Surrogate-model predictions

{"formula": "Ni₃C (011̄2) on top of Ca₂Si (100)", "xc": "ML-predicted r²SCAN+rVV10", "remark": "this method failed a lab check: work of separation", "separation work [J/m²]": 2.7}
{"formula": "P63/mmc RhTe(10-10) on P63/mmc InGaO3(11-20)", "xc": "ML-predicted r²SCAN+rVV10", "remark": "this method failed a lab check: work of separation", "separation work [J/m²]": 0.58}
{"formula": "AlN (112̄0) on top of Ba₂PbO₄ (110)", "xc": "ML-predicted r²SCAN+rVV10", "separation work [J/m²]": 2.03}
{"formula": "CoPt (100) on top of BaWO₄ (101)", "xc": "ML-predicted r²SCAN+rVV10", "remark": "this method failed a lab check: work of separation", "separation work [J/m²]": 0.71}
{"formula": "AlP (110) on top of KMgH₃ (110)", "xc": "ML-predicted r²SCAN+rVV10", "separation work [J/m²]": 1.36}
{"formula": "Sb₂Se₃ (100) on top of CuBr (110)", "xc": "ML-predicted r²SCAN+rVV10", "separation work [J/m²]": 0.29}
{"formula": "NbRu (101) on top of K₂PdCl₄ (111)", "xc": "ML-predicted r²SCAN+rVV10", "remark": "this method failed a lab check: work of separation", "separation work [J/m²]": 1.96}
{"formula": "Fm-3m NiSi2(111) on F-43m DyNiSb(100)", "xc": "ML-predicted r²SCAN+rVV10", "remark": "this method failed a lab check: work of separation", "separation work [J/m²]": 2.2}
{"formula": "Sr(001) on YSi(111) (CrB structure)", "xc": "ML-predicted r²SCAN+rVV10", "remark": "this method has passed no lab check, and failed one on pairs that react", "ideal work of separation (W_sep) [J/m²]": 1.08}
{"formula": "Li (100) on top of SrHBr (001)", "xc": "ML-predicted r²SCAN+rVV10", "remark": "this method failed a lab check: work of separation", "separation work [J/m²]": 0.25}
{"formula": "TiW (110) [bcc (110)] on top of Tl (101̄1)", "xc": "ML-predicted r²SCAN+rVV10", "separation work [J/m²]": 1.96}
{"formula": "P4/mmm MnPt(110) on P63/mmc Ti(10-11)", "xc": "ML-predicted r²SCAN+rVV10", "separation work [J/m²]": 4.79}